Neural-network predictions for possibly hypothetical materials.

Calculations on glassy K₀.₄₄Al₀.₃₈Si₀.₁₈O₁.₁₅ with ML-r²SCAN+rVV10 (remark: a learned potential made the glass) yield a Young's modulus of 46.7 GPa.
With ML-r²SCAN+U, we obtain for tetragonal barium gadolinium copper oxide Ba₂GdCu₃O₆ [P4/mmm] a shear modulus μ of 48.0 GPa.
Calculations on Mg2AgB3 [P-3m1] with ML-r2SCAN yield a bulk resistivity at room temperature of 10.8 μΩ·cm.
With ML-r2SCAN, we obtain for the (001) surface of RuO2 [P21/c] a WF of 5.52 eV.
Calculations on the interface of PbHf₀.₇₅Ti₀.₂₅O₃ with PbTiO₃ on SrZr₀.₅Hf₀.₅O₃(001) with an ML model of a dielectric-dependent hybrid + SOC (remark: this method failed a lab check) yield an E_c(second layer) - E_c(first layer) of -0.75 eV.
With ML-HSE06 + SOC, we obtain for the interface of Al₀.₁₂₅Ga₀.₈₇₅As₀.₄₃₇₅Sb₀.₅₆₂₅ with Al₀.₉₃₇₅Ga₀.₀₆₂₅As₀.₀₆₂₅Sb₀.₉₃₇₅ on InP(110) (remark: this method failed a lab check) an E_v(first layer) - E_v(second layer) of -0.05 eV.
Calculations on orthorhombic BaO₂SSe [Cmcm] with ML-r²SCAN and HSE06 yield an ε_s of 10.8.
With ML-r²SCAN+U, we obtain for trigonal radium iron osmium oxide RaFeOsO₆ [P312] (remark: without LO-TO splitting) a top zone-centre optical mode of 746 cm^-1.